Q: What does ML-r2SCAN+rVV10 give for Pnma Sr2Ge(100) on Fm-3m Rb2PbCl6(100) (remark: this method failed a lab check)?
A: The ideal work of separation is 1.4 J/m².

Task: estimate the ML-r²SCAN result for Sn3Ra2O8 in No. 12.
Answer: hole effective mass m_h* 3.0 m_0

Q: What does ML-r²SCAN give for Ta2C on InAs(110)?
A: The interfacial energy γ is 1.2 J/m².

Task: estimate the ML-r²SCAN result for SrCdMg14O16 in No. 47.
Answer: compression modulus 153 GPa

Task: estimate the ML-r2SCAN+rVV10 result for the silver–gallium anti-site defect pair in Ga3Ag3Te4Se2 in No. 5 (charge: 0).
Answer: energy cost of swapping two nearby atoms 1.1 eV

Q: What does ML-PBE0 give for Cs2Na3KTa2O8 in P1?
A: The high-frequency dielectric constant ε_∞ is 2.5.

Task: estimate the ML-r2SCAN+rVV10 with HSE06 band edges result for a cubic Au (111) contact to trigonal CaO2H2 (0001) (remark: this method failed a lab check).
Answer: n-type barrier height 4.7 eV

Task: estimate the ML-r2SCAN+rVV10 with HSE06 band edges result for C2/c Y2MoO6(100) on C2/c BiVO4(11-1).
Answer: valence band offset (film relative to the substrate) -0.1 eV